Estimates, from a fitted model

Columns: ML-estimated atomic volume [Å^3]; ML-estimated thermal conductivity [W m⁻¹ K⁻¹]; ML-estimated bulk modulus B [gigapascals]; ML-estimated thermal expansion coefficient α [10⁻⁶/K]; ML-estimated formation enthalpy [eV/atom]
CuPAuPt₃: 14.9 24.0 200 11.1 -0.23
Ta₂.₁Nb₀.₉PbS₆: 21 3.11 72 10.7 -1.13
K2Fe3V2H2O10: 12.7 2.49 61 12.5 -1.94
Gd₀.₉₈Y₀.₀₂In₄Rh: 22 28.2 80 14.7 -0.56
Li₂B₂.₈₈Al₀.₁₂PO₈: 9.4 3.80 80 14.8 -2.69
LiBeI₃: 31 0.95 15 35.5 -0.97
ScNbTe₂O₈: 13.8 1.36 59 10.3 -2.22
Sr₂V₄W₂H₂O₁₇: 12.9 1.50 59 9.8 -2.44
Dy₁₂CuP₄S₁₂Cl: 22 1.47 75 11.2 -2.10
Pr(ScO₂)₃: 12.4 3.73 180 9.1 -3.91
AlGa₂FeO₆: 10.0 7.3 210 7.8 -2.39
Lu₂Zr₂S₂O₅: 15.3 3.18 140 7.2 -3.42
Rb₁₂Y₈GeO₄: 40 0.74 17 29.7 -0.85
AgB₉PbO₁₅: 11.2 2.98 73 11.0 -2.40
Ni₃Fe₀.₇₁Al₀.₂₉: 11.3 54 190 11.8 -0.20
Si8H7: 17.3 19.5 20 12.5 0.06
AsGeTa: 16.7 9.5 160 9.1 -0.46
NH₉MnC₂O₄Br₂: 11.6 1.17 19 24.4 -0.84
SrLa₂PtO₅: 15.0 2.00 130 10.7 -2.93
Na₃CdBiSe₄: 26 0.56 32 23.0 -0.86
K₂Re₂S₅ (R3̄c): 24 1.71 24 22.2 -0.85
CaReH₄BrO₆: 13.2 1.31 29 22.7 -1.59
Ti6AlSi2: 16.1 15.7 130 10.2 -0.59
AlNiH₃SO₇: 9.2 3.32 66 13.2 -1.76